Learned estimates of DFT results for known or invented materials

ML-r²SCAN+rVV10 run on monolayer ZrNCl on Pd(100) finished: unrelaxed work of adhesion = 0.57 J m-2
ML-r²SCAN+rVV10 with HSE06 band edges run on hexagonal TiB₂(0001) on top of rhombohedral Sb₂Te₃(0001) (remark: this method failed a lab check) finished: φ_Bn = -0.27 eV